Machine-learning estimates for materials that may not exist

Ba3Ge2B6O16 (space group P-1), neutral O vacancy defect (VO), O-rich / ML-DFT-r2SCAN / defect formation enthalpy ΔHf: 3.82 eV